Machine-learning estimates, not calculations

When orthorhombic Ta5B6(010) grown on orthorhombic Cd2GeAs4(001) is calculated with surrogate r²SCAN+rVV10 (remark: this method failed a lab check: work of separation), the work of interfacial separation is 2 J/m^2.
We ran surrogate r²SCAN+rVV10 on monoclinic Ni3Sn4(20-1) grown on hexagonal LaCu2(0001) and found that its work of interfacial separation is 2.5 J/m^2.
When trigonal lanthanum oxyselenide (0001) grown on tetragonal scandium vanadate (101) is calculated with surrogate r²SCAN+rVV10, the work of interfacial separation is 1.2 J/m^2.
We ran surrogate r²SCAN+rVV10 on cubic HoTl(100) grown on orthorhombic indium(I) bromide (010) (remark: this method failed a lab check: work of separation) and found that its work of interfacial separation is 1.7 J/m^2.
When cubic zirconium dodecaboride (100) grown on cubic Cu3Au(110) is calculated with surrogate r²SCAN+rVV10, the work of interfacial separation is 3.7 J/m^2.
We ran surrogate r²SCAN+rVV10 on orthorhombic Ir2Si(001) grown on kesterite-type CZTS(001) (remark: this method failed a lab check: work of separation) and found that its work of interfacial separation is 1.9 J/m^2.
When MgCu2-type ZrW2(100) grown on tetragonal Nb3Si2(100) is calculated with surrogate r²SCAN+rVV10, the work of interfacial separation is 4.4 J/m^2.
We ran surrogate r²SCAN+rVV10 on tetragonal Ir3Si(001) grown on cubic silicon(110) (remark: this method failed a lab check: work of separation) and found that its work of interfacial separation is 5 J/m^2.